Values estimated by a neural network for materials that may not exist (not calculations):

compound & space group & case & functional & remark & result \\
\hline
MgSSeZn & P3m1 & La incorporated on the Zn sublattice & ML-r²SCAN with HSE06 band edges & further charges may be stable & (0/1−) thermodynamic transition level below the conduction band edge 0.01 eV \\
GaInS4Zn & I-4 & - & ML-r²SCAN shifted to the HSE06 gap & - & optical birefringence (λ → ∞) 0.0128 \\
IrMgOYb2 & P4/mmm & - & ML-r²SCAN+rVV10 & - & average volume per atom 17.4 Å³ per atom \\
BaGeZn3 & I4mm & - & ML-r2SCAN & - & Im ε_inter at ħω = 1.5 eV 15.9 \\